Surrogate-model predictions

Task: estimate the ML-r²SCAN+rVV10 result for cubic InP(110) covered by tetragonal TaAs(001) (remark: this method failed a lab check: work of separation).
Answer: separation work 2.27 J/m2

Task: estimate the ML-r²SCAN+rVV10 result for K2PtCl6(110) on top of Sr2Nb2O7(010).
Answer: separation work 0.25 J/m2

Q: What does ML-r²SCAN+rVV10 give for spinel ZnRh$_2$O$_4$(110) covered by cubic AlSb(110)?
A: The separation work is 2.88 J/m2.

Task: estimate the ML-r²SCAN+rVV10 result for rhombohedral RbYS$_2$(11$\bar{2}$0) covered by monoclinic BiSe$_2$(10$\bar{1}$).
Answer: separation work 0.73 J/m2

Task: estimate the ML-r²SCAN+rVV10 result for a film of Ga(010) on FeB-structured TiSi(110) (remark: this method has passed no lab check, and failed one on pairs that react).
Answer: ideal work of separation (W$_{sep}$) 2.08 J/m2

Task: estimate the ML-r²SCAN+rVV10 result for rhombohedral LaAlO$_3$(01$\bar{1}$2) covered by bcc V(110) (remark: this method failed a lab check: work of separation).
Answer: separation work 2.05 J/m2

Q: What does ML-r²SCAN+rVV10 give for a film of Ce(111) on ilmenite-structured ZnTiO$_3$(10$\bar{1}$4) (remark: this method failed a lab check: a work of adhesion's change between two substrates)?
A: The ideal work of separation (W$_{sep}$) is 2.46 J/m2.

Q: What does ML-r²SCAN+rVV10 give for orthorhombic PbZrO$_3$(011) covered by rhombohedral CuAlO$_2$(01$\bar{1}$2)?
A: The separation work is 0.86 J/m2.